Estimated by a model fitted to DFT

When LaNi$_{2}$ (110)/ScTaO$_{4}$ (110) is calculated with ML-estimated r²SCAN+rVV10 (remark: this method failed a lab check: work of separation), the ideal work of separation (W$_{sep}$) is 1.8 J/m^2.
When V$_{3}$B$_{4}$ (001)/ErNiSb (110) is calculated with ML-estimated r²SCAN+rVV10 (remark: this method failed a lab check: work of separation), the ideal work of separation (W$_{sep}$) is 3.05 J/m^2.
We ran ML-estimated r²SCAN+rVV10 on Fm-3m Pd(111) on Fd-3m HfMo2(111) and found that its ideal work of separation (W$_{sep}$) is 5.33 J/m^2.
We ran ML-estimated r²SCAN+rVV10 on Y$_{4}$C$_{5}$ (010)/HgCdTe$_{2}$ (100) [zincblende (110)] (remark: this method failed a lab check: work of separation) and found that its ideal work of separation (W$_{sep}$) is 1.72 J/m^2.
We ran ML-estimated r²SCAN+rVV10 on Fm-3m Pb(111) on R-3m CuAlO2(01-12) (remark: this method failed a lab check: work of separation) and found that its ideal work of separation (W$_{sep}$) is 0.62 J/m^2.
When Pm-3m KZnF3(100) on I4/m Ba2CaWO6(110) is calculated with ML-estimated r²SCAN+rVV10, the ideal work of separation (W$_{sep}$) is 2.33 J/m^2.
We ran ML-estimated r²SCAN+rVV10 on V (110)/Ni$_{3}$Si (111) and found that its ideal work of separation (W$_{sep}$) is 5.1 J/m^2.
When cubic BN (100)/TeO$_{3}$ (01$\bar{1}$2) is calculated with ML-estimated r²SCAN+rVV10, the ideal work of separation (W$_{sep}$) is 4.38 J/m^2.
We ran ML-estimated r²SCAN+rVV10 on V$_{3}$Si (100)/Pb (111) and found that its ideal work of separation (W$_{sep}$) is 2.11 J/m^2.
We ran ML-estimated r²SCAN+rVV10 on Nb$_{3}$Al$_{2}$C (100)/YSb (100) and found that its ideal work of separation (W$_{sep}$) is 2.02 J/m^2.
We ran ML-estimated r²SCAN+rVV10 on InTe (100)/Zr$_{9}$S$_{2}$ (001) and found that its ideal work of separation (W$_{sep}$) is 2.56 J/m^2.
We ran ML-estimated r²SCAN+rVV10 on Pb$_{2}$ZrTiO$_{6}$ (110) [perovskite (100)]/GaAs (100) and found that its ideal work of separation (W$_{sep}$) is 1.28 J/m^2.
When C2/m BaBiO3(010) on P4/nmm LaCuOSe(100) is calculated with ML-estimated r²SCAN+rVV10, the ideal work of separation (W$_{sep}$) is 1.37 J/m^2.
We ran ML-estimated r²SCAN+rVV10 on Sr (001) in contact with W$_{2}$B (101) (CuAl2 structure) (remark: this method has passed no lab check, and failed one on pairs that react) and found that its separation work is 2.19 J/m^2.
When PdHg (111)/CoGa$_{3}$ (001) is calculated with ML-estimated r²SCAN+rVV10, the ideal work of separation (W$_{sep}$) is 2.82 J/m^2.
When Ru$_{7}$B$_{3}$ (0001)/CeO$_{2}$ (111) is calculated with ML-estimated r²SCAN+rVV10 (remark: this method failed a lab check: work of separation), the ideal work of separation (W$_{sep}$) is 2.19 J/m^2.